Surrogate-model predictions for known or invented materials (not calculations):

Formula; Symmetry; Theory; Result
LiMg3B8C8; C2/m; ML-DFT (r2SCAN); direction-averaged coefficient of linear thermal expansion (CLTE) at 300 K 5.6 ppm/°C
Cu2ZnSiS4; Pmn2_1; ML-r²SCAN+rVV10, quasi-harmonic to first order; r²SCAN orientation-averaged coefficient of linear thermal expansion at 300 K 9.3 ppm/°C
YCoGeO6; P6_322; ML-r²SCAN, quasi-harmonic to first order; r²SCAN orientation-averaged coefficient of linear thermal expansion at 300 K 5.6 ppm/°C
Ge3N4; P31c; ML-DFT (r2SCAN); direction-averaged coefficient of linear thermal expansion (CLTE) at 300 K 1.8 ppm/°C